LiLaTe₂ (R3̄m), Hᵢ center | an ML model of the study of a defect (r2SCAN+rVV10, against HSE06's band edges) (remark: further charges may be stable) | E_f(defect) at EF = (EV + EC)/2 for the most favorable chemical potentials 1.56 eV
Th4NpS10 (I4/m), interstitial H, in the growth that favours it most | ML-r2SCAN+rVV10 with HSE06 band edges (remark: further charges may be stable) | formation energy with the Fermi level at midgap 1.28 eV
Hf₂ON₂ (P1), Hᵢ center | an ML model of the study of a defect (r2SCAN, against HSE06's band edges) (remark: further charges may be stable) | E_f(defect) at EF = (EV + EC)/2 for the most favorable chemical potentials 0.73 eV
Mg₈B₅N₁₀I (Imma), Sb_{B} center, under the most favorable growth conditions for the defect | ML-r2SCAN with HSE06 band edges (remark: further charges may be stable) | formation energy with the Fermi level at midgap 2.95 eV
langbeinite-type Rb₂Ca₂(SO₄)₃, v_{S} center, under the most favorable growth conditions for the defect | ML-r2SCAN with HSE06 band edges (remark: further charges may be stable) | formation energy with the Fermi level at midgap 5.03 eV
La₂Mg₂Te₅ (P1̄), Te_{Mg} center, under the most favorable growth conditions for the defect | ML-r2SCAN+rVV10 with HSE06 band edges (remark: further charges may be stable) | formation energy with the Fermi level at midgap 1.33 eV
copper selenophosphate (Pmn2₁), Cr_{Cu} center, under the most favorable growth conditions for the defect | ML-r2SCAN with HSE06 band edges (remark: further charges may be stable) | formation energy with the Fermi level at midgap 1.84 eV
AgMgInSe₃ (Cm), In_{Mg} center, under the most favorable growth conditions for the defect | ML-r2SCAN+rVV10 with HSE06 band edges (remark: further charges may be stable) | formation energy with the Fermi level at midgap 0.08 eV
Mg7Al22O40 (C2), Mg vacancy, in the growth that favours it most | ML-r2SCAN with HSE06 band edges (remark: further charges may be stable) | formation energy with the Fermi level at midgap 1.22 eV
beryllium silicon nitride (Pna2₁), Al_{Si} center, under the most favorable growth conditions for the defect | ML-r2SCAN with HSE06 band edges (remark: further charges may be stable) | formation energy with the Fermi level at midgap 0.12 eV
HgZnS2 (P-4m2), F on S's site, in the growth that favours it most | ML-r2SCAN with HSE06 band edges (remark: further charges may be stable) | formation energy with the Fermi level at midgap 0.62 eV
SrCo2O4 (Pnma), O vacancy, in the growth that favours it most | ML-r2SCAN with HSE06 band edges (remark: further charges may be stable) | formation energy with the Fermi level at midgap 2.14 eV
Ba2CaReO6 (P-1), interstitial O, in the growth that favours it most | ML-r2SCAN with HSE06 band edges (remark: further charges may be stable) | formation energy with the Fermi level at midgap 1.72 eV
barium metatitanate (C222₁), Cl_{O} center, under the most favorable growth conditions for the defect | ML-r2SCAN with HSE06 band edges (remark: further charges may be stable) | formation energy with the Fermi level at midgap 0.42 eV
Hf3GeO8 (I-42m), interstitial N | an ML model of the study of a defect (r2SCAN, against HSE06's band edges) (remark: further charges may be stable) | E_f(defect) at EF = (EV + EC)/2 for the most favorable chemical potentials 5.32 eV
Cs₂CdSnTe₄ (I4̄), Cs_{Cd} center, under the most favorable growth conditions for the defect | ML-r2SCAN with HSE06 band edges (remark: further charges may be stable) | formation energy with the Fermi level at midgap 1.60 eV
BaMg2P2 (P-3m1), P vacancy, in the growth that favours it most | ML-r2SCAN+rVV10 with HSE06 band edges (remark: further charges may be stable) | formation energy with the Fermi level at midgap 0.55 eV
ZnBeS₂ (R3m), Sb_{S} center | an ML model of the study of a defect (r2SCAN, against HSE06's band edges, with one trapped carrier's self-interaction removed) (remark: further charges may be stable) | E_f(defect) at EF = (EV + EC)/2 for the most favorable chemical potentials 1.77 eV
SiO(SeO₃) (C2/m), Hᵢ center | an ML model of the study of a defect (r2SCAN, against HSE06's band edges) (remark: further charges may be stable) | E_f(defect) at EF = (EV + EC)/2 for the most favorable chemical potentials 1.23 eV
ThNI (Pmmn), Th on N's site, in the growth that favours it most | ML-r2SCAN+rVV10 with HSE06 band edges (remark: further charges may be stable) | formation energy with the Fermi level at midgap 3.45 eV
KMg₂InTe₄ (I4̄2m), K_{Mg} center, under the most favorable growth conditions for the defect | ML-r2SCAN+rVV10 with HSE06 band edges (remark: further charges may be stable) | formation energy with the Fermi level at midgap 1.04 eV
Y₂Hf₂O₅Se₂ (I4/mmm), Pt_{O} center, under the most favorable growth conditions for the defect | ML-r2SCAN with HSE06 band edges (remark: further charges may be stable) | formation energy with the Fermi level at midgap 2.59 eV
MgGe(BO3)2 (R-3), B vacancy, in the growth that favours it most | ML-r2SCAN with HSE06 band edges (remark: further charges may be stable) | formation energy with the Fermi level at midgap 4.83 eV
ordered Si₀.₂₅Sn₀.₇₅O₂ (Immm), Se_{Sn} center, under the most favorable growth conditions for the defect | ML-r2SCAN with HSE06 band edges (remark: further charges may be stable) | formation energy with the Fermi level at midgap 0.71 eV